Estimates from a network trained on simulations for real and hypothetical materials (not first-principles results):

NaGa(OH)4 (P212121) / ML-r2SCAN shifted to the HSE06 gap / refractive index at 589 nm: 1.5
PbAg2I2Br2 (P21) / ML-r2SCAN shifted to the HSE06 gap + SOC / refractive index at 589 nm: 2.5